Crystal & Space group & Method & Im ε_inter at ħω = 1.25 eV \\
\hline
Eu3Ga6In2P8Sr6 & No. 123 & ML-r2SCAN+rVV10 & 7.9 \\
La2MgZn5 & No. 63 & ML-r2SCAN & 31.4 \\
InMoV4 & No. 123 & ML-r2SCAN & 38.6 \\
LaMnSn2 & No. 63 & ML-r2SCAN & 26.8 \\
Sc2Hf6P & Fm-3m & ML-r2SCAN & 31.0 \\
GaPt2Sc & No. 119 & ML-r2SCAN & 32.6 \\
Ga2NbNi3 & No. 123 & ML-r2SCAN & 14.8 \\
HfSe5V & No. 63 & ML-r2SCAN+rVV10 & 12.3 \\
B4Rh4Sc & No. 137 & ML-r2SCAN & 27.8 \\
ZnLa2Ga2 & P4/mbm & ML-r2SCAN & 30.2 \\
P3Se5 & No. 193 & ML-r2SCAN & 1.73 \\
C2Mn2Se & No. 15 & ML-r2SCAN & 15.6 \\
CdCoPSr & No. 129 & ML-r2SCAN+rVV10 & 17.5 \\
LaRe2RuSn4 & R-3m & ML-r2SCAN & 23.3 \\
B4Co7Zn & No. 38 & ML-r2SCAN & 34.3 \\
Ag4Ba3Sr & No. 229 & ML-r2SCAN & 4.18 \\